Output of a DFT surrogate:

- Cs2C2O4 (dicesium oxalate) (space group P2_1/c, monoclinic): ML-r²SCAN+rVV10 (remark: without LO-TO splitting) highest zone-center phonon 1643 cm-1